# Approximate values from a learned model for real and hypothetical materials

Co₂Si(V₂O₇)₂ in C2/c; ML-r2SCAN+U (remark: without LO-TO splitting); top optical phonon 1045 cm-1
amorphous Zn53N47 oxynitride with 9% N; ML-r2SCAN+rVV10 (remark: a learned potential made the glass); Young's modulus 60 GPa
Y2Fe2V15 in R-3m; ML-DFT-r2SCAN; plasma frequency 2.1 eV
GaN with an amorphous Ta₀.₉Nb₀.₁O₂.₅ overlayer; ML-r2SCAN with hybrid band edges (remark: a learned potential made the glass; this method failed a lab check); electron barrier 1.1 eV
Ca₅Nb₂As₂P₄O₂₅ in Cm, T = 300 K; ML-DFT-r2SCAN; isotopically pure lattice thermal conductivity 1.3 W/(m K)
Ba₇Zn₂Ga₄Sb₄O₂₅ in P6₃22, T = 300 K; ML-DFT-r2SCAN; isotopically pure lattice thermal conductivity 2.1 W/(m K)
ScAl₄(011) surface in Imma; ML-DFT-r2SCAN; work function 4.2 eV
Ni₂Si (100)/InGaZnO₄ (112̄0) interface; ML-r2SCAN+rVV10 with HSE06 band edges (remark: this method failed a lab check); electron barrier 0.2 eV